DyLuO2Se (P3m1) (temperature: 300) was studied in ML-r2SCAN meta-GGA, where its Tr(κL)/3 of the isotopically pure material at 300 K (BTE, r2SCAN functional) equals 12.4 W/mK.
Li2CdGeTeS3 (Cm) was studied in ML-r2SCAN and r2SCAN+rVV10, where its static dielectric constant κ equals 8.5.
Y2CuTiS5 (Cmc2_1) was studied in ML-r2SCAN and r2SCAN+rVV10, where its electronic part of the relative permittivity (εel) equals 9.7.
Within ML-HSE06 hybrid DFT, ordered Na0.8Li0.2Br (R-3m) is found to have an estimated bandgap energy of 5.56 eV.
Within ML-r2SCAN meta-GGA, CoSi3P3 (P2_1) is found to have a static dielectric constant κ of 19.5.
Within ML-r2SCAN+rVV10 with HSE06 band edges, the As(0001)/MoSi2N4 monolayer contact (remark: this method failed a lab check) is found to have a ΦBn of 0.87 eV.
Within ML-r2SCAN+rVV10, the (121) facet of Cd4SnTe5 (I-4) is found to have a surface energy of 0.35 J/m^2.
Ba5Ca6Al8Zn9Ag12 (P3m1) was studied in ML-r2SCAN meta-GGA, where its estimated bandgap energy equals 0.00 eV.